| crystal | method | remark | VBO (film − the substrate) [eV] |
|---|---|---|---|
| R-3m barium hexafluorotitanate (01-12) on top of I-42m Cu2HgGeS4(001) | ML-r2SCAN+rVV10 with HSE06 band edges | - | -5.2 |
| R-3 manganese titanate (10-14) on top of Fd-3m bismuth stannate (110) | ML-r2SCAN+rVV10 with HSE06 band edges | - | 0.9 |
| Cmc2_1 disilicon dinitride oxide (100) on top of I-42d copper indium diselenide (110), coincidence cell 2 | ML-r2SCAN+rVV10 with HSE06 band edges | - | -2.2 |
| I-42d copper indium sulfide (110) on top of Pn-3m SiC2N4(100) | ML-r2SCAN+rVV10 with HSE06 band edges | - | 1.6 |
| P6_3mc aluminum nitride (10-10) on top of Fm-3m strontium oxide (100) | ML-r2SCAN+rVV10 with HSE06 band edges | - | 1.1 |
| Fm-3m CaS(100) on Pnma LaFeO3(100) | ML-r2SCAN+rVV10 with HSE06 band edges | - | 1.2 |
| Fm-3m Ba2MgWO6(110) on Pnma Sb2S3(100) | ML-r2SCAN+rVV10 with HSE06 band edges | - | -1.8 |
| Pnnm OsSb2(101) on F-43m AlSb(110) | ML-r2SCAN+rVV10 with HSE06 band edges | - | 0.2 |
| Fm-3m potassium chloride (110) on top of I4_1/a SrZnF4(001) | ML-r2SCAN+rVV10 with HSE06 band edges | - | 1.9 |
| Pnma BaSi2O5(100) on P42/mmc PtS(101) | ML-r2SCAN+rVV10 with HSE06 band edges | - | -1.7 |
| Fm-3m barium fluoride (110) on top of I-42d zinc tin arsenide (100) | ML-r2SCAN+rVV10 with HSE06 band edges | - | -5.3 |
| P2_1/c barium orthotitanate (001) on top of Imm2 SrSi6N8(100) | ML-r2SCAN+rVV10 with HSE06 band edges | - | -0.9 |
| F-43m BeSe(110) on Pm-3m RbAu(110) | ML-r2SCAN+rVV10 with HSE06 band edges | - | -1.6 |
| F-43m indium phosphide (100) on top of R-3m KSmS2(10-14) | ML-r2SCAN+rVV10 with HSE06 band edges | 4f levels left out | 1.4 |
| Pm-3m cesium lead bromide (110) on top of I-42d copper indium telluride (110) | ML-r2SCAN+rVV10 with HSE06 band edges | - | -0.6 |
| P4_2/mnm magnesium fluoride (110) on top of P-4m2 AlScAs2(100) [zincblende (110)] | ML-r2SCAN+rVV10 with HSE06 band edges | - | -6.3 |
| R-3m potassium lutetium sulfide (0001) on top of Ia-3 silver hexafluoroantimonate (100) | ML-r2SCAN+rVV10 with HSE06 band edges | - | 2.6 |
| Fd-3m zinc aluminate (110) on top of P6_3mc beryllium oxide (10-10), coincidence cell 2 | ML-r2SCAN+rVV10 with HSE06 band edges | - | 0.1 |
| Pnma ThS2(001) on P4mm PbTiO3(210) | ML-r2SCAN+rVV10 with HSE06 band edges | - | 1.1 |
| R-3c aluminum fluoride (01-12) on top of R-3m gallium germanium telluride (0001), coincidence cell 2 | ML-r2SCAN+rVV10 with HSE06 band edges | - | -7.2 |
| F-43m aluminum phosphide (110) on top of R3c zinc metastannate (11-20), coincidence cell 2 | ML-r2SCAN+rVV10 with HSE06 band edges | - | 2.1 |
| P21/c XeF4(100) on Pnma SrZnO2(001) | ML-r2SCAN+rVV10 with HSE06 band edges | - | -1.5 |
| Fm-3m NaCl(100) on F-43m ZrCoBi(100) | ML-r2SCAN+rVV10 with HSE06 band edges | - | -4.8 |
| P6_3/mmc molybdenum disulfide (0001) on top of Fm-3m rubidium telluride (110), coincidence cell 2 | ML-r2SCAN+rVV10 with HSE06 band edges | - | -0.6 |
| Fd-3m zinc aluminate (111) on top of P2_1/c lanthanum disilicate (011) | ML-r2SCAN+rVV10 with HSE06 band edges | - | 0.5 |
| Pbca palladium diselenide (001) on top of P4_2/mnm tin dioxide (110) | ML-r2SCAN+rVV10 with HSE06 band edges | - | 3.0 |
| P-3m1 CaMg2Sb2(0001) on Fm-3m BaS(100) | ML-r2SCAN+rVV10 with HSE06 band edges | - | 2.3 |
| Cmce Bi2TeO6(010) on top of F-43m SiGe(110) | ML-r2SCAN+rVV10 with HSE06 band edges | - | -2.3 |
| Pnma GdAlO3(100) on P21/c Pb2O3(10-1) | ML-r2SCAN+rVV10 with HSE06 band edges | 4f levels left out | -0.9 |
| P2/c scandium tantalate (010) on top of Fdd2 TiP2S6(100) | ML-r2SCAN+rVV10 with HSE06 band edges | - | -1.4 |
| P4_2/mnm manganese(II) fluoride (110) on top of F-43m gallium antimonide (100) | ML-r2SCAN+rVV10 with HSE06 band edges | - | -2.9 |
| F-43m gallium antimonide (111)A on top of Fm-3m calcium oxide (100) | ML-r2SCAN+rVV10 with HSE06 band edges | - | 3.5 |